Rough figures, taken from calculations and perturbed at random

Q: What does approximate r2SCAN give for Ge_int carrying total charge +2 in orthorhombic Si2N2O?
A: The activation energy for migration (along [0 0 1]) is 0.7 eV.

Q: What does approximate HSE06 give for a complex of Cl replacing a C atom and a missing C atom in 4H-SiC?
A: The transition level above valence band (+3/+2) is 0.86 eV.

Task: estimate the approximate HSE06 result for a F interstitial beside Al in place of one Ga atom in InGaZnO4 (space group P2/m) (an ordered alloy) (remark: Al_Ga–F_i(+1) can rearrange into a lower defect; Al_Ga–F_i can rearrange into a lower defect).
Answer: transition level below conduction band (+2/+1) 3.22 eV

Task: estimate the approximate r2SCAN result for the Mg_Ti–V_Ti complex with charge -6 in TiO2 (rutile) (remark: 1 of the search's elastic bands or relaxations gave no result, which could hide a lower path; The guest and the vacancy have formal charges of one sign, so they may repel, and be kept together only by the definition).
Answer: energy barrier for diffusion (excluding formation) (in all three dimensions) 1.82 eV

Task: estimate the approximate HSE06 result for Al on Si's site next to F on O's site in zircon (ZrSiO4).
Answer: ε(+1/0) − E_V -0.15 eV

Q: What does approximate HSE06 give for Si on the N sublattice as a nearest neighbour of Al at a site normally held by Si in beta-Si3N4 (space group P63/m)?
A: The binding energy in the neutral charge state is 2.63 eV.

Q: What does approximate HSE06 give for Mn migration by the interstitial mechanism in SrTiO3 (space group I4/mcm) (tetragonal, charge +2, unpaired electrons: 3) (remark: If the spin changes on the way, to 5 unpaired electrons, the barrier in r2SCAN in the smaller cell could be as low as 1.53 eV)?
A: The migration barrier (in all three dimensions) is 2.32 eV.

Q: What does approximate HSE06 give for Ag on Zn's site next to interstitial H in zinc-blende ZnS?
A: The stabilization energy of the pair in Ag_Zn(-1) + H_i(-1) → Ag_Zn–H_i(-2) is -0.92 eV.